Surrogate-model predictions

compound & space group & system & method & remark & result \\
\hline
alpha-quartz SiO$_{2}$ & #154 & complex of Re at the Si position and Cu at an interstitial site (Re$_{Si}$–Cu$_{i}$) & ML-hybrid DFT (HSE06) & shallow levels aren't counted & (3+/2+) triple donor level below the conduction band 6.66 eV \\
HfZrO4 & Pc & Cu on Hf's site next to Ge on Hf's site, an ordered alloy & ML-predicted hybrid DFT (HSE06) & shallow levels aren't counted & donor ionization energy (+/0) 4.94 eV \\
zincite (ZnO) & - & complex of Ni at an interstitial site and the Zn self-interstitial (Ni$_{i}$–Zn$_{i}$) & ML-hybrid DFT (HSE06) & shallow levels aren't counted & (3+/2+) triple donor level below the conduction band 1.43 eV \\
o-HfO$_{2}$ & #29 & complex of B at the Hf position and Mn at an interstitial site (B$_{Hf}$–Mn$_{i}$) & estimated hybrid DFT (HSE06) & shallow levels aren't counted & donor ionization energy (+/0) 2.92 eV \\
2H-MoS2 & P63/mmc & B on Mo's site next to interstitial C & estimated hybrid DFT (HSE06) & shallow levels aren't counted & donor ionization energy (+/0) 1.23 eV \\
2H-WSe$_{2}$ & - & complex of Mo at the W position and Zr at the W position (Mo$_{W}$–Zr$_{W}$) & ML-estimated hybrid DFT (HSE06) & shallow levels aren't counted & (-/2-) double acceptor level below the conduction band 0.86 eV \\
zinc-blende GaAs & - & complex of Cl at the As position and Se at the As position (Cl$_{As}$–Se$_{As}$) & surrogate hybrid DFT (HSE06) & shallow levels aren't counted & (3+/+) transition level below the conduction band 0.74 eV \\
4H-SiC & - & complex of Be at the Si position and Sn at the Si position (Be$_{Si}$–Sn$_{Si}$) & surrogate hybrid DFT (HSE06) & shallow levels aren't counted & (0/-) acceptor level below the conduction band 2.7 eV \\
wurtzite AlN & #186 & complex of Mg at the Al position and the N self-interstitial (Mg$_{Al}$–N$_{i}$) & surrogate hybrid DFT (HSE06) & shallow levels aren't counted & (0/-) acceptor level below the conduction band 2.74 eV \\
alpha-Al$_{2}$O$_{3}$ & #167 & complex of La at the Al position and S at the O position (La$_{Al}$–S$_{O}$) & ML-hybrid DFT (HSE06) & shallow levels aren't counted & (2+/+) double donor level below the conduction band 6.01 eV \\
wurtzite GaN & P63mc & vacancy of N next to interstitial Ga & surrogate hybrid DFT (HSE06) & shallow levels aren't counted & (3+/2+) triple donor level below the conduction band 2.01 eV \\
bixbyite In$_{2}$O$_{3}$ & #206 & complex of Ag at the In position and Be at the In position (Ag$_{In}$–Be$_{In}$) & surrogate hybrid DFT (HSE06) & shallow levels aren't counted & (-/2-) double acceptor level below the conduction band 0.72 eV \\